Estimates for ideal, clean interfaces

At the ML-estimated r2SCAN+rVV10 level, a MoP2(010)/Ca3V2O8(201) stack (remark: this method failed a lab check: work of separation) shows a work per unit area to separate the interface into two free surfaces of 0.57 J/m².

At the ML-estimated r2SCAN+rVV10 level, Pnma MoGe2(001) on Cmcm CaAg(010) shows a work per unit area to separate the interface into two free surfaces of 2.07 J/m².

According to ML-estimated r2SCAN+rVV10, an Y5Ge3(10-10)/PbS(100) stack (remark: this method failed a lab check: work of separation) has a work per unit area to separate the interface into two free surfaces of 2.39 J/m².

At the ML-estimated r2SCAN+rVV10 level, Im-3m Cs(111) on R-3m Sb2Te3(0001) (remark: this method failed a lab check: work of separation) shows a work per unit area to separate the interface into two free surfaces of 0.66 J/m².

According to ML-estimated r2SCAN+rVV10, an Al(111)/Ni3Se2(10-11) stack has a work per unit area to separate the interface into two free surfaces of 1.48 J/m².

At the ML-estimated r2SCAN+rVV10 level, a Pd4S(100)/SeO2(100) stack (remark: this method failed a lab check: work of separation) shows a work per unit area to separate the interface into two free surfaces of 0.92 J/m².

According to ML-estimated r2SCAN+rVV10, a TiTe2(0001)/Ti3InN(111) stack has a work per unit area to separate the interface into two free surfaces of 1.47 J/m².

At the ML-estimated r2SCAN+rVV10 level, a NiS(02-21)/Be(0001) stack shows a work per unit area to separate the interface into two free surfaces of 2.03 J/m².

At the ML-estimated r2SCAN+rVV10 level, a V3Ge(100)/W5Si3(100) stack shows a work per unit area to separate the interface into two free surfaces of 3.54 J/m².

At the ML-estimated r2SCAN+rVV10 level, Im-3m Na(111) on Fddd Ag2SeO4(001) (remark: this method failed a lab check: work of separation) shows a work per unit area to separate the interface into two free surfaces of 1.35 J/m².

According to ML-estimated r2SCAN+rVV10, I-42m V3S(101) on P63/mmc Be(0001) has a work per unit area to separate the interface into two free surfaces of 3.09 J/m².

According to ML-estimated r2SCAN+rVV10, a NiAs(10-10)/MgNb2O6(010) stack (remark: this method failed a lab check: work of separation) has a work per unit area to separate the interface into two free surfaces of 0.47 J/m².

At the ML-estimated r2SCAN+rVV10 level, a PtSi(100)/BiNbO4(010) stack (remark: this method failed a lab check: work of separation) shows a work per unit area to separate the interface into two free surfaces of 1.63 J/m².

According to ML-estimated r2SCAN+rVV10, an Al(111)/Cs2ZrCl6(110) stack (remark: this method failed a lab check: work of separation) has a work per unit area to separate the interface into two free surfaces of 0.2 J/m².

At the ML-estimated r2SCAN+rVV10 level, Fm-3m Rb2S(111) on R-3 ZnPdF6(01-12) shows a work per unit area to separate the interface into two free surfaces of 1.23 J/m².

At the ML-estimated r2SCAN+rVV10 level, a TaO2(110)/LiBr(100) stack (remark: this method failed a lab check: work of separation) shows a work per unit area to separate the interface into two free surfaces of 0.86 J/m².

At the ML-estimated r2SCAN+rVV10 level, F-43m TaRuSb(110) on I4/mmm La2O2Te(103) shows a work per unit area to separate the interface into two free surfaces of 1.43 J/m².

According to ML-estimated r2SCAN+rVV10, a Sr2NBr(0001)/YTaO4(010) stack has a work per unit area to separate the interface into two free surfaces of 0.35 J/m².

At the ML-estimated r2SCAN+rVV10 level, an InGaAs2(001) [zincblende (100)]/ThOTe(001) stack shows a work per unit area to separate the interface into two free surfaces of 0.53 J/m².

At the ML-estimated r2SCAN+rVV10 level, I4/mmm Gd2BiO2(101) on Pnma CuSbS2(100) (remark: this method failed a lab check: work of separation) shows a work per unit area to separate the interface into two free surfaces of 1.04 J/m².

According to ML-estimated r2SCAN+rVV10, the NiSi(011)/Al(001) interface (remark: this method has passed no lab check, and failed one on pairs that react) has a reversible work per unit area to separate the interface into two free surfaces of 2.44 J/m².

According to ML-estimated r2SCAN+rVV10, an YPt2(111)/Pt3Si(11-1) stack has a work per unit area to separate the interface into two free surfaces of 4.24 J/m².

At the ML-estimated r2SCAN+rVV10 level, P4/nmm PbClF(001) on R-3m RbLuSe2(10-11) shows a work per unit area to separate the interface into two free surfaces of 0.22 J/m².

At the ML-estimated r2SCAN+rVV10 level, a Ti6O(0001)/ZnTe(100) stack (remark: this method failed a lab check: work of separation) shows a work per unit area to separate the interface into two free surfaces of 2.12 J/m².

According to ML-estimated r2SCAN+rVV10, an Ac(110)/Mg2GeO4(110) stack (remark: this method failed a lab check: work of separation) has a work per unit area to separate the interface into two free surfaces of 2.79 J/m².

According to ML-estimated r2SCAN+rVV10, a WS2(0001)/NdGaO3(110) stack has a work per unit area to separate the interface into two free surfaces of 0.44 J/m².

At the ML-estimated r2SCAN+rVV10 level, a Sb(01-15)/BaMg2Bi2(0001) stack (remark: this method failed a lab check: work of separation) shows a work per unit area to separate the interface into two free surfaces of 0.5 J/m².

According to ML-estimated r2SCAN+rVV10, an AlB2-type YSi2(10-11)/TlF(100) stack (remark: this method failed a lab check: work of separation) has a work per unit area to separate the interface into two free surfaces of 0.38 J/m².

According to ML-estimated r2SCAN+rVV10, a TmIn3(100)/Sr3BiN(100) stack (remark: this method failed a lab check: work of separation) has a work per unit area to separate the interface into two free surfaces of 1.18 J/m².

At the ML-estimated r2SCAN+rVV10 level, a Pd3Sn(100)/BaHCl(001) stack (remark: this method failed a lab check: work of separation) shows a work per unit area to separate the interface into two free surfaces of 0.78 J/m².

According to ML-estimated r2SCAN+rVV10, a cubic La(110)/ErNiSb(110) stack (remark: this method failed a lab check: work of separation) has a work per unit area to separate the interface into two free surfaces of 2.23 J/m².

According to ML-estimated r2SCAN+rVV10, a hexagonal GaN(11-20)/Sr2ZnN2(001) stack has a work per unit area to separate the interface into two free surfaces of 2.07 J/m².